Calculated results with some random noise added

4H-silicon carbide, F$_{\mathrm{i}}$–P$_{\mathrm{Si}}$ complex
functional: approximate HSE
binding energy (positive if they attract) (P_Si(+1) + F_i(-1) → P_Si–F_i(0)): 0.45 eV

β-Ga2O3 (space group C2/m), Ti on Ga's site next to Zn on Ga's site
functional: approximate HSE
binding energy (positive if they attract) (Ti_Ga(+1) + Zn_Ga(0) → Ti_Ga–Zn_Ga(+1)): -0.38 eV

alpha-quartz SiO2 (space group P3221), Hf on Si's site next to interstitial H
functional: approximate HSE
binding energy (positive if they attract) (Hf_Si(0) + H_i(+1) → Hf_Si–H_i(+1)): 0.35 eV

Si (silicon), Sn$_{\mathrm{Si}}$–Se$_{\mathrm{Si}}$ complex
functional: approximate HSE
binding energy (positive if they attract) (Se_Si(+1) + Sn_Si(0) → Se_Si–Sn_Si(+1)): -0.22 eV

ZnO (zinc oxide), Sn$_{\mathrm{Zn}}$–S$_{\mathrm{O}}$ complex
functional: approximate HSE
binding energy (positive if they attract) (S_O(0) + Sn_Zn(+2) → S_O–Sn_Zn(+2)): 0.15 eV

alpha-aluminum oxide (space group R$\bar{3}$c, #167), Zn$_{\mathrm{Al}}$–La$_{\mathrm{Al}}$ complex
functional: approximate HSE
remark: La_Al–Zn_Al(+3) may not be converged; the host may rearrange around La_Al–Zn_Al(+3)
binding energy (positive if they attract) (La_Al(+2) + Zn_Al(+1) → La_Al–Zn_Al(+3)): 0.04 eV

rutile germania (space group P4$_2$/mnm, #136), V$_{\mathrm{O}}$–Sb$_{\mathrm{Ge}}$ complex
functional: approximate HSE
binding energy (positive if they attract) (Fermi level at the valence band's top): -1.41 eV

wurtzite AlN (space group P63mc), Si on Al's site next to Si on Al's site
functional: approximate HSE
binding energy (positive if they attract) (between neutral defects): 0.37 eV